Predictions of a model fitted to DFT (not simulated directly):

Within ML-r2SCAN, quasi-harmonic to first order, Fe<sub>3</sub>PTi<sub>2</sub> in No. 194 is found to have a mean linear thermal expansion coefficient at 300 K from r2SCAN of 8.9 ppm/K.

the Ge<sub>0.78125</sub>Si<sub>0.21875</sub>/MgSe<sub>0.125</sub>S<sub>0.875</sub> heterojunction grown on Si<sub>0.75</sub>Ge<sub>0.25</sub>(001) was studied in ML-HSE06 + spin-orbit coupling (remark: this method failed a lab check), where its band offset CBM(second layer) − CBM(first layer) equals 0.29 eV.

Within ML-r2SCAN+D3, Se<sub>83</sub>Ge<sub>12</sub>Ga<sub>5</sub> glass (remark: a learned potential made the glass) is found to have a ΔE<sub>form</sub> of -0.09 eV atom⁻¹.

Co<sub>4</sub>N<sub>5</sub>Zn<sub>3</sub> in No. 119 was studied in ML-PBEsol, where its predicted bandgap energy equals 0.00 eV.

Fm-3m LiCl(100) on R3m RbIO3(11-20) was studied in ML-r2SCAN+rVV10 (remark: this method failed a lab check), where its work of separation per unit area equals 0.33 J/m².

Y3Sc3Mn2AlInO16 in P42/n was studied in ML-r2SCAN+U, where its compression modulus equals 193 GPa.

TiGe<sub>2</sub>/AlN (000-1) was studied in ML-r2SCAN with HSE06 band edges (remark: this method failed a lab check), where its electron injection barrier equals 2.39 eV.

A (111)-oriented surface of CRh<sub>2</sub>Sr<sub>3</sub> in No. 15 was studied in ML-r2SCAN, where its workfunction equals 2.39 eV.